Compound; Functional; Result
tetragonal BiOF(001)/rhombohedral LiCoO₂(101̄4) heterojunction; ML-r2SCAN+rVV10 with HSE06 band edges; valence band offset ΔE_v (positive if lower in LiCoO₂) -1.65 eV
cubic NaBr(100)/tetragonal CuGaSe₂(101) heterojunction; ML-r2SCAN+rVV10 with HSE06 band edges; valence band offset ΔE_v (positive if lower in CuGaSe₂) -2.10 eV